Estimated by a model fitted to DFT

We ran estimated r2SCAN+rVV10 on Pm-3m TiRu(100) on Pm-3m SrTiO3(110) (remark: this method failed a lab check: work of separation) and found that its ideal work of separation is 2.5 J/m^2.
We ran estimated r2SCAN+rVV10 on a film of Ba(110) on Ti-terminated Ti3SiC2(0001) (312 MAX structure) (remark: this method has passed no lab check, and failed one on pairs that react) and found that its ideal work of separation is 1.7 J/m^2.
When Chevrel-phase Mo3Te4(11-20)/cubic HfRu(100) is calculated with estimated r2SCAN+rVV10, the ideal work of separation is 2.3 J/m^2.
We ran estimated r2SCAN+rVV10 on Fm-3m Co2FeAl(110) on Fm-3m Li2S(110) (remark: this method failed a lab check: work of separation) and found that its ideal work of separation is 1.3 J/m^2.
When tetragonal TaO2(100)/tetragonal La2Pd2O5(110) is calculated with estimated r2SCAN+rVV10 (remark: this method failed a lab check: work of separation), the ideal work of separation is 1.5 J/m^2.
We ran estimated r2SCAN+rVV10 on trigonal CaCd2P2(0001)/β-ThCl4(100) and found that its ideal work of separation is 0.2 J/m^2.
When NiAs-type RhTe(10-11)/hexagonal TaSi2(10-10) is calculated with estimated r2SCAN+rVV10, the ideal work of separation is 3.4 J/m^2.
We ran estimated r2SCAN+rVV10 on Fm-3m VH2(111) on Fm-3m Pt(110) and found that its ideal work of separation is 3.4 J/m^2.
We ran estimated r2SCAN+rVV10 on tetragonal FePt(101)/D03 LaMg3(111) and found that its ideal work of separation is 3.1 J/m^2.
When cubic LaTe(100)/tetragonal FePt(101) is calculated with estimated r2SCAN+rVV10, the ideal work of separation is 2 J/m^2.
We ran estimated r2SCAN+rVV10 on MgCu2-type HfMo2(111)/hexagonal Cr2AlC(0001) and found that its ideal work of separation is 5.5 J/m^2.
We ran estimated r2SCAN+rVV10 on hexagonal Ru(0001)/tetragonal ZnSiAs2(110) (remark: this method failed a lab check: work of separation) and found that its ideal work of separation is 2.7 J/m^2.
When tetragonal NbP(001)/cubic Ge(111) is calculated with estimated r2SCAN+rVV10 (remark: this method failed a lab check: work of separation), the ideal work of separation is 3 J/m^2.
When Amm2 BaTiO3(100) on Pnma Sb2S3(101) is calculated with estimated r2SCAN+rVV10, the ideal work of separation is 0.6 J/m^2.
When hexagonal Hf5Al3N(10-10)/cubic Li2AgSb(110) is calculated with estimated r2SCAN+rVV10 (remark: this method failed a lab check: work of separation), the ideal work of separation is 2 J/m^2.
When MAX-phase Ti2GaN(0001)/cubic YH2(110) is calculated with estimated r2SCAN+rVV10, the ideal work of separation is 2 J/m^2.
We ran estimated r2SCAN+rVV10 on face-centered cubic Pd(100)/tetragonal V8N(100) and found that its ideal work of separation is 5.3 J/m^2.
When a film of TiAl(101) on YTaO4(−111) (M′-fergusonite structure) is calculated with estimated r2SCAN+rVV10 (remark: this method failed a lab check: a work of adhesion's change between two substrates), the ideal work of separation is 1.5 J/m^2.
We ran estimated r2SCAN+rVV10 on body-centered cubic Li(110)/CsCl-type VTc(110) and found that its ideal work of separation is 2.3 J/m^2.
We ran estimated r2SCAN+rVV10 on hexagonal Ti(10-10)/cubic FeRh(100) and found that its ideal work of separation is 4.6 J/m^2.
We ran estimated r2SCAN+rVV10 on tetragonal NbAs(001)/trigonal Sc2C(0001) and found that its ideal work of separation is 3.1 J/m^2.
We ran estimated r2SCAN+rVV10 on hexagonal YSi2(10-11)/trigonal PtS2(0001) (remark: this method failed a lab check: work of separation) and found that its ideal work of separation is 0.6 J/m^2.
When hexagonal LaGa2(0001)/δ-TaNi3(001) is calculated with estimated r2SCAN+rVV10, the ideal work of separation is 3.6 J/m^2.
We ran estimated r2SCAN+rVV10 on cubic Ir(110)/rhombohedral YOF(0001) (remark: this method failed a lab check: work of separation) and found that its ideal work of separation is 0.6 J/m^2.